This document contains no calculations or measurements, only machine-learned estimates of what each named method would give. Some random noise has been added.

The short answer is that the surrogate r2SCAN meta-GGA interfacial dopant segregation energy for the S-on-Si substitution at the junction of ErSb (rock salt) and Si(110) (remark: an idealized interface) is -3.20 eV.
The value we adopt for the surrogate r2SCAN meta-GGA interfacial work of separation (both surfaces relaxed, impurity retained by the one that binds it more strongly) of Ir(001) on VN(110) with S at a coverage of 0.55 ML trapped beneath the film (remark: not checked against measurements) is about 1.1 J m-2.
The surrogate HSE06 hybrid DFT number for the interstitial-to-cluster binding energy of the dopant-decorated vacancy InV in diamond-cubic Ge (Fd$\bar{3}$m) after capturing the Zr_i defect (remark: all defects neutral) is 2.7 eV.
Q: What is the surrogate HSE06 hybrid DFT binding energy Eb (neutral pair from neutral constituents, isolated defects minus complex) for Al-site Sn adjacent to Ru at an interstitial site in theta-Al2O3? A: about 0.59 eV.
Surrogate HSE06 hybrid DFT puts the pairing energy for neutral defects (positive = bound) for Bi on Zn's site next to Si on O's site in wurtzite ZnO (P63mc) at 1.9 eV.
